- cubic ZrO2(111) with a LiNbO3(11-20) overlayer: ML-r2SCAN+rVV10 with HSE06 band edges VBO (film − the substrate) -0.74 eV
- BaMoO3(PoO3) (P21/c, no. 14), (010) surface plane: ML-r²SCAN E_surf 0.42 J m-2
- Na3GaS3 (P21/c): ML-r²SCAN low-frequency dielectric constant 9.6
- SrZrxSn1−xO3 (x = 0.75)/KNbO3 interface on a (001) GdScO3 substrate: an ML model of a dielectric-dependent hybrid + spin-orbit coupling (remark: this method failed a lab check) VBO (first layer − the second layer) -0.48 eV